# ML estimates (not simulated directly)

tungsten iron silicide W48FeSi15 (space group P1, #1) by ML-r2SCAN meta-GGA => shear modulus 143 GPa
Tl4Bi2S5 (space group Pnma) by ML-r2SCAN meta-GGA => shear modulus 11.8 GPa
BaMg4Al8Ni6Au (space group Cm, #8) by ML-r2SCAN meta-GGA => shear modulus 48.2 GPa
calcium copper silicide Ca2Cu2Si (space group I4/mmm, #139) by ML-r2SCAN meta-GGA => shear modulus 28.5 GPa
YTi3VSiN3 (space group Cmcm, #63) by ML-r2SCAN meta-GGA => shear modulus 125 GPa
Ba3Sr18LiCa3TaAl2 (space group P4mm) by ML-r2SCAN meta-GGA => shear modulus 8.1 GPa
Ba2Zn(BO3)F3 (space group P4/mmm, #123) by ML-r2SCAN meta-GGA => shear modulus 44.4 GPa
NaHg2AsO4 (space group Pbam, #55) by ML-r2SCAN meta-GGA => shear modulus 17.4 GPa
chromium ruthenium sulfide Cr2RuS5 (space group Cc, #9) by ML-r2SCAN+rVV10 => shear modulus 62 GPa
magnesium zirconium niobium nitride Mg2ZrNb3N6 (space group C2/m, #12) by ML-r2SCAN meta-GGA => shear modulus 163 GPa
CaCd3B8O16 (space group P63, #173) by ML-r2SCAN meta-GGA => shear modulus 82 GPa
Mg2Fe3GeSn2N8 (space group P1, #1) by ML-r2SCAN meta-GGA => shear modulus 66 GPa